Ra<sub>2</sub>CaCu<sub>2</sub>MoO<sub>8</sub> (P4/mmm, No. 123) was studied in ML-r2SCAN+U, where its estimated VBM–CBM gap equals 0.75 eV.
EuY3TlH6Br6 (P-1) was studied in ML-r2SCAN+rVV10, where its m<sub>h</sub>* equals 33 m_0.
Within ML-r2SCAN+rVV10, GaFe<sub>6</sub>Co<sub>2</sub>W (Cm, No. 8) is found to have an E<sub>form</sub> of 0.02 eV per atom.
The (0 1 0) surface plane of C<sub>4</sub>H<sub>3</sub>BrO<sub>4</sub> (P-1, No. 2) was studied in ML-DFT-r2SCAN, where its ionization potential equals 6.53 eV.
amorphous Hf39Si31Mg30 oxide was studied in ML-r2SCAN+rVV10 (remark: a learned potential made the glass), where its ΔE<sub>f</sub> equals -3.29 eV per atom.
Ag<sub>2</sub>CaS<sub>2</sub> (R-3m, No. 166) (temperature: 300) was studied in ML-r2SCAN+rVV10, where its κ<sub>L</sub> (avg., isotopically pure, 300 K, r2SCAN-BTE) equals 0.86 W/m-K.
The (1 0 0) surface plane of antimony pentabromide (SbBr<sub>5</sub>) (C2/c, No. 15) (from the bulk band edges) was studied in ML-r2SCAN+rVV10, where its ionization potential equals 7.11 eV.
Rb<sub>2</sub>Sn<sub>4</sub>TeCl<sub>8</sub> (I4/m, No. 87) was studied in ML-HSEsol, where its electronic contribution to the dielectric constant equals 4.00.
Within ML-DFT-r2SCAN, amorphous (SiO<sub>2</sub>)<sub>0.701</sub>(Al<sub>2</sub>O<sub>3</sub>)<sub>0.175</sub>(Na<sub>2</sub>O)<sub>0.123</sub> (remark: a learned potential made the glass) is found to have a static dielectric constant ε<sub>0</sub> of 5.41.
Within ML-DFT-r2SCAN, Al<sub>3</sub>InNi<sub>12</sub>Sb<sub>12</sub>Pt<sub>36</sub> (P4/mmm, No. 123) is found to have a plasma frequency of 2.63 eV.
Within ML-r2SCAN, quasi-harmonic to first order, Ba<sub>6</sub>Ti<sub>12</sub>In<sub>3</sub>Si<sub>9</sub>N<sub>2</sub> (P6<sub>3</sub>/mmc, No. 194) is found to have a mean linear thermal expansion coefficient at 300 K from r2SCAN of 10.5 ppm/°C.
Within ML-DFT-HSE06, a Ba-on-P antisite (BaP) in beta-BaHf(PO<sub>4</sub>)<sub>2</sub> (remark: further charges may be stable) is found to have a charge-state transition level (+/0) referenced to the VBM of 1.59 eV.